However they are worded, all statements below give machine-learned estimates of the named method's results, not calculations or measurements. Some random noise has been added.

The interfacial dopant segregation energy that estimated r2SCAN assigns to substitutional Sb on the Ge site at the plane of contact between Nb5Si3 and Ge(111) (remark: an idealized interface) is -1.2 eV.
According to estimated HSE06, the binding energy (positive = bound) for neutral pair from neutral constituents for the C_i–Zr_Si pair in diamond cubic Si (Fd-3m, cubic) equals 2.06 eV.
Within estimated r2SCAN+rVV10, the work of adhesion (energy per area to part the interface into relaxed surfaces, leaving the impurity where the energy is lower) for Sn(100)/C49-type TiSi2(001) with F at an areal density of 2.1 nm^-2 between film and substrate (remark: this method has passed no lab check, and failed one on pairs that react) comes to about 1.1 J m⁻².
For the defect in diamond cubic Si (Fd-3m, No. 227) made by adding an interstitial Cr atom to a vacant site bordered by four Zn in substitutional positions, the capture energy (drop in energy on adding one neutral interstitial to the neutral cluster) expected from estimated HSE06 is 1.7 eV.
Density functional theory with estimated r2SCAN puts the dopant segregation energy for the Tl/Si(100) interface with the Sb-on-Si substitution (remark: an idealized interface) at -1.45 eV.
Our estimated HSE06 estimate of the pairing energy (positive = bound) for neutral pair from neutral constituents for the Ag–Mn complex (Ag_i–Mn_i) in zinc-blende Si0.5Ge0.5 (F-43m, cubic, compositionally ordered alloy) is about 0.5 eV.
Evaluating the complex binding energy (neutral defects, positive if bound) for a vacancy of Ge next to interstitial Hf in diamond-cubic Ge (Fd-3m) with estimated HSE06 gives about 2.63 eV.
Evaluating the binding energy E$_{b}$ (isolated defects minus complex) for neutral pair from neutral constituents for H$_\text{i}$–Cr$_\text{Ge}$ in zinc-blende Si$_{0.5}$Ge$_{0.5}$ (long-range-ordered alloy) with estimated HSE06 gives about 2.4 eV.
